Machine-learning estimates, not calculations

compound	system	method	binding energy (positive if they attract) (I_O(+3) + La_Hf(-1) → I_O–La_Hf(+2)) [eV]
m-HfO2	iodine-on-oxygen substitution adjacent to a lanthanum-on-hafnium substitution (IO–LaHf)	estimated HSE06	1.32